Machine-learning estimates, not calculations

Compound  Space group  Case  Theory  Result
zinc-blende CdTe  -  Si-vacancy pair (Si_{Cd}–V_{Cd})  ML-predicted HSE06 hybrid DFT  binding energy of the complex for (Si_{Cd}–V_{Cd}) (q = 0) formed from Si_{Cd} (q = +2) + V_{Cd} (q = -2) (> 0 is attractive) 1.19 eV
α-quartz O2Si  #154  Sr-F pair (Sr_{Si}–F_{i})  surrogate HSE06 hybrid DFT  binding energy of the complex for neutral defects (> 0 is attractive) 2.3 eV
ZB AsGa  -  Ca-vacancy pair (Ca_{Ga}–V_{As})  surrogate HSE06 hybrid DFT  binding energy of the complex for (Ca_{Ga}–V_{As}) (q = +2) formed from Ca_{Ga} (q = -1) + V_{As} (q = +3) (> 0 is attractive) 1.53 eV
zinc-blende GaSb  F-43m  Si on Sb's site next to interstitial Mn  estimated HSE06 hybrid DFT  binding energy of the complex for (Si_{Sb}–Mn_{i}) (q = -1) formed from Si_{Sb} (q = -1) + Mn_{i} (q = 0) (> 0 is attractive) 0.21 eV
c-Si  -  Au-O pair (Au_{Si}–O_{Si})  surrogate HSE06 hybrid DFT  binding energy of the complex for n-type limit, E_F = E_c (> 0 is attractive) 1.94 eV
4H-CSi  #186  Mg-N pair (Mg_{Si}–N_{i})  surrogate HSE06 hybrid DFT  binding energy of the complex for neutral defects (> 0 is attractive) 2.4 eV
2H-WS2  P63/mmc  P on S's site next to Ta on W's site  ML-HSE06 hybrid DFT  binding energy of the complex for (P_{S}–Ta_{W}) (q = -1) formed from P_{S} (q = 0) + Ta_{W} (q = -1) (> 0 is attractive) -0.11 eV
wurtzite OZn  -  Ag-Re pair (Ag_{Zn}–Re_{Zn})  surrogate HSE06 hybrid DFT  binding energy of the complex for neutral defects (> 0 is attractive) 2.06 eV
alpha-Al2O3  R-3c  C on O's site next to Fe on Al's site  estimated HSE06 hybrid DFT  binding energy of the complex for (C_{O}–Fe_{Al}) (q = +3) formed from C_{O} (q = +3) + Fe_{Al} (q = 0) (> 0 is attractive) 1.52 eV
beta-N4Si3  #176  Zn-Zr pair (Zn_{Si}–Zr_{Si})  ML-estimated HSE06 hybrid DFT  binding energy of the complex for n-type limit, E_F = E_c (> 0 is attractive) -1.58 eV
2H-AlN  -  As-Nb pair (As_{N}–Nb_{Al})  estimated HSE06 hybrid DFT  binding energy of the complex for (As_{N}–Nb_{Al}) (q = -2) formed from As_{N} (q = 0) + Nb_{Al} (q = -2) (> 0 is attractive) 0.98 eV
bixbyite In2O3  #206  Sb-H pair (Sb_{In}–H_{i})  estimated HSE06 hybrid DFT  binding energy of the complex for E_F = E_v + E_g/2 (> 0 is attractive) -0.65 eV
2H-MoS2  -  N-Co pair (N_{S}–Co_{i})  surrogate HSE06 hybrid DFT  binding energy of the complex for neutral defects (> 0 is attractive) 1.78 eV
m-HfO2  -  Fe-Cu pair (Fe_{Hf}–Cu_{i})  ML-predicted HSE06 hybrid DFT  binding energy of the complex for (Fe_{Hf}–Cu_{i}) (q = +2) formed from Fe_{Hf} (q = 0) + Cu_{i} (q = +2) (> 0 is attractive) 0.91 eV
m-O2Zr  -  As-N pair (As_{O}–N_{O})  estimated HSE06 hybrid DFT  binding energy of the complex for neutral defects (> 0 is attractive) 2.28 eV
sphalerite TeZn  -  In-H pair (In_{Zn}–H_{i})  estimated HSE06 hybrid DFT  binding energy of the complex for neutral defects (> 0 is attractive) 2.81 eV